## Ba4Ti3Al2SnB6O24 (P63/m)
ML-r2SCAN+rVV10 results
zero-point vibrational energy: 91 meV atom⁻¹

## Ti3AsS (#63)
ML-r²SCAN results
density of states at the Fermi energy: 0.682 per eV per atom

## beta-NaHSO4
ML-r²SCAN results
κ_min: 1.06 W m⁻¹ K⁻¹

## Sr2In4AlSi3 (#115)
ML-r²SCAN results
volume-normalised absorption cross-section of a small spherical particle in water over 700–1350 nm: 4.72 μm²/μm³

## Ti3Ga2Cu (#65)
ML-r²SCAN results
single-crystal elastic constant C13: 99 GPa

## KCe3Cd4ICl3 (P3m1)
ML-r2SCAN+D4 results
Js: 0.034 T

## Pd2Si(0001)/NiAl(110) interface
ML-r2SCAN+rVV10 results
remark: this method failed a lab check
equilibrium wetting angle θeq: 64 °

## PdGa2Al2 (C2/c)
ML-r²SCAN results
volume-normalised absorption cross-section of a small spherical particle in water over 400–700 nm: 9.1 μm²/μm³

## Zn3Ga2Al3 (#63)
ML-r²SCAN results
hyperbolic bandwidth: 0.000 eV

## LiMgPO4 (#14)
ML-r²SCAN results
double refraction: 0.015

## C18H16N2O4 (P63/mmc)
ML-r2SCAN+rVV10 results
energy spacing of the two uppermost valence bands: 0.003 eV

## La2UO6 (#121)
ML-r²SCAN results
ΣI_IR: 9905 km/mol

## amorphous Ti37Ge34Ga22Si7 oxide
ML-r2SCAN with HSE06's shift results
remark: a learned potential made the glass; this method failed a lab check
refractive index at a wavelength of 633 nm: 1.931

## Mg2InPdO6 (#146)
ML-r2SCAN+U results
zero-point vibrational energy: 68.6 meV atom⁻¹

## V6MoI3O21 (R3)
ML-r²SCAN results
predicted volumetric deformation potential of the energy gap: 0.41 eV

## La2Al3In (Fmmm)
ML-r²SCAN results
Fermi-level density of states g(EF) in the presence of SOC: 0.493 per eV per atom